Machine-learning estimates, not calculations

We ran surrogate r²SCAN+rVV10 on monoclinic TaAs2(10-1) grown on orthorhombic PdSi(101) and found that its ideal work of separation is 1.65 J/m².

When Pnma NiGe(101) on Cmcm AgCuS(100) is calculated with surrogate r²SCAN+rVV10 (remark: this method failed a lab check: work of separation), the ideal work of separation is 1.68 J/m².

When the Sr-terminated SrHfO3(101)/Ca(111) interface is calculated with surrogate r²SCAN+rVV10 (remark: this method failed a lab check: a work of adhesion's change between two substrates), the ideal work of separation is 0.98 J/m².

When Pm-3m VTc(100) on Fm-3m HfO2(111) is calculated with surrogate r²SCAN+rVV10 (remark: this method failed a lab check: work of separation), the ideal work of separation is 2.62 J/m².

When tetragonal BaCu2O2(100) grown on tetragonal YPO4(110) is calculated with surrogate r²SCAN+rVV10, the ideal work of separation is 0.85 J/m².

When cubic K2O(111) grown on tetragonal CaO2(001) is calculated with surrogate r²SCAN+rVV10, the ideal work of separation is 0.43 J/m².

When L10 NbIr(101) grown on hexagonal NbAu2(10-11) is calculated with surrogate r²SCAN+rVV10, the ideal work of separation is 4 J/m².

When Fm-3m GdSb(100) on I41/amd HfSiO4(101) is calculated with surrogate r²SCAN+rVV10 (remark: this method failed a lab check: work of separation), the ideal work of separation is 1.51 J/m².

We ran surrogate r²SCAN+rVV10 on cubic TiRu(111) grown on orthorhombic Zr3AlN(001) and found that its ideal work of separation is 4.08 J/m².

When P-3m1 Ag2F(10-10) on Pm-3m CoGa(111) is calculated with surrogate r²SCAN+rVV10, the ideal work of separation is 2.25 J/m².

We ran surrogate r²SCAN+rVV10 on monoclinic ZrSe3(001) grown on cubic Ca3SnO(110) and found that its ideal work of separation is 1.17 J/m².

When hexagonal Pm(0001) grown on hexagonal LaSeF(0001) is calculated with surrogate r²SCAN+rVV10 (remark: this method failed a lab check: work of separation), the ideal work of separation is 1.5 J/m².

When monoclinic BiO2(111) grown on tetragonal Sr2TiO4(110) is calculated with surrogate r²SCAN+rVV10, the ideal work of separation is 1.5 J/m².

When Fd-3m LuRh2(100) on Pm-3m ErMg(110) is calculated with surrogate r²SCAN+rVV10, the ideal work of separation is 3.43 J/m².

When fcc Pt(111) grown on cubic Mo3Ge(111) is calculated with surrogate r²SCAN+rVV10, the ideal work of separation is 4.97 J/m².

We ran surrogate r²SCAN+rVV10 on the Li-terminated LiAlO2(101)/Sc(0001) interface (remark: this method failed a lab check: a work of adhesion's change between two substrates) and found that its ideal work of separation is 1.26 J/m².

We ran surrogate r²SCAN+rVV10 on hcp Os(0001) grown on tetragonal Nb5Si3(100) and found that its ideal work of separation is 5.07 J/m².

We ran surrogate r²SCAN+rVV10 on bcc Li(100) grown on pyrochlore Gd2Ti2O7(110) (remark: this method failed a lab check: work of separation) and found that its ideal work of separation is 1.08 J/m².

We ran surrogate r²SCAN+rVV10 on tetragonal AcOBr(001) grown on tetragonal CaO2(001) and found that its ideal work of separation is 0.25 J/m².

We ran surrogate r²SCAN+rVV10 on P42/mnm IrO2(101) on P63/mmc ZrNi3(10-10) and found that its ideal work of separation is 4.23 J/m².

We ran surrogate r²SCAN+rVV10 on fcc Au(100) grown on hexagonal WC(11-20) and found that its ideal work of separation is 3.28 J/m².

We ran surrogate r²SCAN+rVV10 on hexagonal MgB2(0001) grown on fcc Pt(111) and found that its ideal work of separation is 4.46 J/m².

When orthorhombic ScGe(010) grown on cubic Si(100) is calculated with surrogate r²SCAN+rVV10 (remark: this method failed a lab check: work of separation), the ideal work of separation is 2.48 J/m².

When tetragonal Ta2Ni(110) grown on tetragonal TiSb2(110) is calculated with surrogate r²SCAN+rVV10, the ideal work of separation is 3.43 J/m².